ML-r²SCANh gives monoclinic InTaO4 [P2/c] a static dielectric constant ε0 of 16.2.
ML-r2SCAN gives triclinic MnP2O7 [P-1] a static dielectric constant ε0 of 8.8.
ML-r2SCAN gives SrGe(PO4)2 [C2/m] a static dielectric constant ε0 of 9.4.
ML-r2SCAN predicts that Ba3Bi2V3O14 [P-1] has a static dielectric constant ε0 of 16.7.
ML-r2SCAN predicts that tetragonal AcVO4 [I4_1/a] has a static dielectric constant ε0 of 15.1.
ML-r2SCAN gives SrAgP [P63/mmc] a static dielectric constant ε0 of 22.0.
ML-r²SCAN+U predicts that hexagonal RbNaHo2O4 [P-6m2] has a static dielectric constant ε0 of 13.5.
ML-r2SCAN gives orthorhombic NaLiBeF4 [Cmcm] a static dielectric constant ε0 of 5.79.
ML-r2SCAN gives trigonal LaInMoO6 [P312] a static dielectric constant ε0 of 42.8.
ML-r²SCAN and r²SCAN+rVV10 predicts that monoclinic Ta2O5 [P2_1/m] has a static dielectric constant ε0 of 26.1.
ML-r²SCAN and r²SCAN+rVV10 predicts that AgTlGeSe4 [I-4] has a static dielectric constant ε0 of 13.7.
ML-r²SCAN, with HSE06's ε∞ predicts that InGaWNO6 [Pc] has a static dielectric constant ε0 of 19.6.